Values estimated by a neural network for possibly hypothetical materials:

Formula & Space group & Functional & Maximum local magnetic moment [Bohr magnetons] \\
\hline
Gd$_{16}$Si$_9$Ge$_3$ & P4/mmm & ML-r²SCAN+rVV10 & 7.3 \\